Learned estimates of DFT results (not first-principles results).

ML-r²SCAN predicts that Li6Au3Tl (space group P2_1/m) has an ε2^inter(1.5 eV) of 21.1.

ML-r²SCAN gives Ba2Ni9Ga (space group P6/mmm) a total magnetic moment per atom of 0.259 μ_B/atom.

ML-r²SCAN predicts that SrY3Pt8 (space group P2/c) has an ε2^inter(2 eV) of 21.9.

ML-r²SCAN predicts that Sc4Al2Mo3O18 (space group Pca21) has a highest e31,f under substrate clamping of 0.55 C/m².

ML-DD-r2SCANH with spin-orbit coupling predicts that LuLaPdSnS6 (space group P-3) has an Eg^dir − Eg (DD-r2SCANH) of 0.088 eV.

ML-r²SCAN predicts that BAlO3 (space group Pm-3m) has a conduction-band polaron mass of 0.92 m₀.

ML-r2SCAN+rVV10 predicts that amorphous C43Si25H32 at 2.002 g/cm³ (remark: a learned potential made the glass; the potential biases the coordination) has a mean coordination number ⟨r⟩ of 3.9.

ML-r²SCAN gives LaIr2In (space group P4/mmm) a stiffness coefficient c13 of 111 GPa.